Surrogate-model predictions

## P6_3/mmc NiAs(10-11) on R-3m NaLuS2(0001)
ML-r2SCAN+rVV10 results
remark: this method failed a lab check: work of separation
work per unit area to separate the interface into two free surfaces: 0.69 J/m2

## P6/mmm BaAg5(0001) on P-3m1 CaMg2As2(0001)
ML-r2SCAN+rVV10 results
remark: this method failed a lab check: work of separation
work per unit area to separate the interface into two free surfaces: 1.03 J/m2

## F-43m AlAs(110) on I-42d CdSnP2(110)
ML-r2SCAN+rVV10 results
work per unit area to separate the interface into two free surfaces: 1.79 J/m2

## Si-terminated V3Si(111) (A15 structure)–CoAl(110) interface
ML-r2SCAN+rVV10 results
remark: this method has passed no lab check, and failed one on pairs that react
reversible work per unit area to separate the interface into two free surfaces: 3.74 J/m2

## P-3m1 Sb2Te(0001) on Pm-3n Nb3Sn(100)
ML-r2SCAN+rVV10 results
work per unit area to separate the interface into two free surfaces: 2.2 J/m2

## P-6m2 ZrTe(10-11) on P4_12_12 SiO2(001)
ML-r2SCAN+rVV10 results
remark: this method failed a lab check: work of separation
work per unit area to separate the interface into two free surfaces: 2.23 J/m2

## P42/mnm IrO2(100) on Pm-3n Nb3Pt(110)
ML-r2SCAN+rVV10 results
work per unit area to separate the interface into two free surfaces: 5.56 J/m2

## Y(0001) on HfO2(100) (polar orthorhombic hafnia structure)
ML-r2SCAN+rVV10 results
remark: this method failed a lab check: a work of adhesion's change between two substrates
reversible work per unit area to separate the interface into two free surfaces: 2.3 J/m2

## Cmcm Pd3S(110) on Pnma SrRuO3(100)
ML-r2SCAN+rVV10 results
work per unit area to separate the interface into two free surfaces: 1.98 J/m2

## Pnma Ca2SiO4(100) on R-3m MgAl2Se4(0001)
ML-r2SCAN+rVV10 results
work per unit area to separate the interface into two free surfaces: 0.32 J/m2

## Pm-3n Nb3Pt(100) on Fm-3m BaF2(111)
ML-r2SCAN+rVV10 results
remark: this method failed a lab check: work of separation
work per unit area to separate the interface into two free surfaces: 1.05 J/m2

## Fm-3m GeTe(100) on I4/mmm Ca4Sb2O(001)
ML-r2SCAN+rVV10 results
work per unit area to separate the interface into two free surfaces: 0.69 J/m2

## Pa-3 PdSb2(110) on P3m1 CuScS2(11-20)
ML-r2SCAN+rVV10 results
remark: this method failed a lab check: work of separation
work per unit area to separate the interface into two free surfaces: 0.99 J/m2

## C2/m TaAs2(10-1) on Pnma PdGe(101)
ML-r2SCAN+rVV10 results
work per unit area to separate the interface into two free surfaces: 2.17 J/m2

## Na2O(110) (antifluorite structure)–Ca(001) interface
ML-r2SCAN+rVV10 results
remark: this method failed a lab check: a work of adhesion's change between two substrates
reversible work per unit area to separate the interface into two free surfaces: 1.01 J/m2

## Pm-3m LaZn(100) on F-43m BeS(110)
ML-r2SCAN+rVV10 results
remark: this method failed a lab check: work of separation
work per unit area to separate the interface into two free surfaces: 1.04 J/m2